These calculated values have been blurred a little, so none is exact

Within approximate HSE06, the Pt_Si-Na_i pair in Si-I is found to have a ε(+2/+1) measured down from the conduction band edge of 0.75 eV. A vacancy left by a missing Se atom with Cl at a site normally held by Se as its nearest neighbour in cubic ZnSe was studied in approximate HSE06 (remark: the host may rearrange around Cl_Se–v_Se(+1); the host may rearrange around Cl_Se–v_Se(-1)), where its E_C − ε(+1/-1) equals 0.52 eV. A vacant Mg site directly beside N at a site normally held by O in rock-salt MgO was studied in approximate HSE06 (remark: N_O–v_Mg can rearrange into a lower defect), where its transition level below conduction band (-1/-2) equals 4.46 eV. Ti at a Zr site beside substitutional Ca on the Zr sublattice in m-ZrO2 was studied in approximate HSE06 (remark: the host may rearrange around Ca_Zr–Ti_Zr(0)), where its depth of the 0/-2 level below the CBM equals 3.76 eV. A single Mg atom replacing Hf directly beside N at a site normally held by O in baddeleyite-type HfO2 was studied in approximate HSE06 (remark: Mg_Hf–N_O(+3) has rearranged away from the named sites), where its E_C − ε(+3/+2) equals 4.79 eV. C occupying one O site as a nearest neighbour of Sn substituting for Ga in β-Ga2O3 was studied in approximate HSE06 (remark: C_O–Sn_Ga(+5) may not be converged), where its ε(+5/+1) measured down from the conduction band edge equals 2.07 eV. Within approximate HSE06, Mg on Ti's site next to Mg on Ti's site in anatase TiO2 (remark: the host may rearrange around Mg_Ti–Mg_Ti(-1)) is found to have a ε(-1/-4) measured down from the conduction band edge of 2.03 eV. Within approximate HSE06, Si on the N sublattice and P on the Si sublattice side by side in beta-Si3N4 (remark: some electrons of P_Si–Si_N(-3) may be the host's own; some electrons of P_Si–Si_N(-4) may be the host's own; P_Si–Si_N(-4) may not be converged; P_Si–Si_N can rearrange into a lower defect; the host may rearrange around P_Si–Si_N(-4)) is found to have a charge transition level (-3/-4) below the conduction band minimum of 0.49 eV.